Surrogate-model predictions

## α-alumina, carbon-tin pair (C_Al–Sn_Al)
ML-predicted HSE06 results
remark: shallow levels aren't counted
double donor level (2+/+) above E_v: 4.38 eV

## monoclinic hafnium oxide, vacancy-vacancy pair (V_Hf–V_Hf)
surrogate HSE06 results
remark: shallow levels aren't counted
triple acceptor level (2-/3-) above E_v: 2.19 eV

## alpha-quartz SiO2 [P3221], Cd on Si's site next to Na on Si's site
ML-predicted HSE06 results
remark: shallow levels aren't counted
triple acceptor level (2-/3-) above E_v: 4.2 eV

## rutile tin dioxide, gallium-silicon pair (Ga_O–Si_Sn)
ML-HSE06 results
remark: shallow levels aren't counted
donor level (+/0) above E_v: 2.48 eV

## hafnon (hafnium silicate), vacancy-vacancy pair (V_Hf–V_O)
ML-estimated HSE06 results
remark: shallow levels aren't counted
transition level (2-/4-) above E_v: 4.93 eV

## alpha-quartz GeO2 [P3121], Y on Ge's site next to interstitial Be
ML-HSE06 results
remark: shallow levels aren't counted
transition level (+/-) above E_v: 5.22 eV

## 4H-silicon carbide [P6_3mc], arsenic-palladium pair (As_Si–Pd_C)
ML-HSE06 results
remark: shallow levels aren't counted
donor level (+/0) above E_v: 1.39 eV

## HfZrO4 (HZO) [Pc], indium-scandium pair (In_Zr–Sc_Hf), an ordered alloy
ML-predicted HSE06 results
remark: shallow levels aren't counted
donor level (+/0) above E_v: 0.49 eV

## cubic yttrium oxide [Ia-3], chlorine-germanium pair (Cl_O–Ge_Y)
estimated HSE06 results
remark: shallow levels aren't counted
transition level (4+/2+) above E_v: 0.13 eV

## wurtzite gallium nitride [P6_3mc], hafnium-fluorine pair (Hf_Ga–F_i)
surrogate HSE06 results
remark: shallow levels aren't counted
donor level (+/0) above E_v: 0.23 eV

## 2H-molybdenum disulfide [P6_3/mmc], phosphorus-tin pair (P_Mo–Sn_Mo)
ML-estimated HSE06 results
remark: shallow levels aren't counted
acceptor level (0/-) above E_v: 0.05 eV

## monoclinic zirconia [P2_1/c], manganese-strontium pair (Mn_Zr–Sr_Zr)
estimated HSE06 results
remark: shallow levels aren't counted
triple acceptor level (2-/3-) above E_v: 2.39 eV

## sinoite (disilicon dinitride oxide), fluorine-zirconium pair (F_N–Zr_Si)
surrogate HSE06 results
remark: shallow levels aren't counted
transition level (0/2-) above E_v: 4.97 eV

## beta-Ga2O3 [C2/m], Mg on Ga's site next to interstitial Cu
ML-predicted HSE06 results
remark: shallow levels aren't counted
donor level (+/0) above E_v: 2.38 eV

## diamond cubic Si [Fd-3m], Al on Si's site next to a vacancy of Si
ML-estimated HSE06 results
remark: shallow levels aren't counted
double acceptor level (-/2-) above E_v: 1.08 eV

## zircon (ZrSiO4), vacancy-sodium pair (V_O–Na_i)
ML-predicted HSE06 results
remark: shallow levels aren't counted
transition level (3+/+) above E_v: 2.93 eV

## zinc blende gallium arsenide, aluminum-chlorine pair (Al_Ga–Cl_As)
surrogate HSE06 results
remark: shallow levels aren't counted
transition level (2+/0) above E_v: 0.9 eV

## rutile TiO2 [P42/mnm], Re on Ti's site next to S on O's site
ML-HSE06 results
remark: shallow levels aren't counted
transition level (5+/3+) above E_v: 1.37 eV

## zinc-blende SiGe [F-43m], O on Si's site next to interstitial H, an ordered alloy
ML-HSE06 results
remark: shallow levels aren't counted
acceptor level (0/-) above E_v: 0.71 eV

## CuAu-I ordered InGaAs2 [P-4m2], aluminum-copper pair (Al_Ga–Cu_Ga), an ordered alloy
surrogate HSE06 results
remark: shallow levels aren't counted
acceptor level (0/-) above E_v: 0.05 eV

## zinc-blende InP [F-43m], Ag on In's site next to Ag on In's site
ML-estimated HSE06 results
remark: shallow levels aren't counted
acceptor level (0/-) above E_v: 0.29 eV

## bixbyite indium oxide, vacancy-carbon pair (V_O–C_i)
estimated HSE06 results
remark: shallow levels aren't counted
transition level (6+/4+) above E_v: 0.83 eV

## wurtzite zinc oxide [P6_3mc], carbon-antimony pair (C_Zn–Sb_Zn)
ML-estimated HSE06 results
remark: shallow levels aren't counted
triple donor level (3+/2+) above E_v: 1.71 eV

## antiferrodistortive strontium titanate, copper-lanthanum pair (Cu_Sr–La_Sr)
ML-predicted HSE06 results
remark: shallow levels aren't counted
double donor level (2+/+) above E_v: 0.5 eV